Estimated by a model fitted to DFT

tetragonal TiAl (101) grown on perovskite GdGaO3 (001) | surrogate r2SCAN+rVV10 (remark: this method failed a lab check: work of separation) | ideal work of separation (W_sep): 2.3 J/m2
tetragonal Ir3Si (001) grown on rhombohedral NiS (11-20) | surrogate r2SCAN+rVV10 | ideal work of separation (W_sep): 2.7 J/m2
body-centered tetragonal In (001) grown on rhombohedral InF3 (01-12) | surrogate r2SCAN+rVV10 (remark: this method failed a lab check: work of separation) | ideal work of separation (W_sep): 0.9 J/m2
rhombohedral NaHoS2 (10-14) grown on γ-AgI (110) | surrogate r2SCAN+rVV10 | ideal work of separation (W_sep): 0.4 J/m2
tetragonal NbPd3 (112) grown on cubic AcH2 (111) | surrogate r2SCAN+rVV10 | ideal work of separation (W_sep): 2.6 J/m2
rhombohedral NaHF2 (01-12) grown on orthorhombic In4Se3 (010) | surrogate r2SCAN+rVV10 | ideal work of separation (W_sep): 0.2 J/m2
Fddd Ag2SO4(011) on Pm-3m Ca3PN(110) | surrogate r2SCAN+rVV10 | ideal work of separation (W_sep): 1.9 J/m2
orthorhombic W2C (010) grown on tetragonal Ta5Ge3 (110) | surrogate r2SCAN+rVV10 | ideal work of separation (W_sep): 5.5 J/m2
hexagonal TlInS2 (0001) grown on InSe (0001) (P63/mmc) | surrogate r2SCAN+rVV10 | ideal work of separation (W_sep): 0.2 J/m2
orthorhombic Mo2C (101) grown on orthorhombic CaBr2 (100) | surrogate r2SCAN+rVV10 (remark: this method failed a lab check: work of separation) | ideal work of separation (W_sep): 0.8 J/m2
OsB2 (210)–Nb (110) interface | surrogate r2SCAN+rVV10 (remark: this method has passed no lab check, and failed one on pairs that react) | separation work: 4.6 J/m2
La(001) on Ti-ended Ti2AlC(0001) (211 MAX structure) | surrogate r2SCAN+rVV10 (remark: this method has passed no lab check, and failed one on pairs that react) | separation work: 2.5 J/m2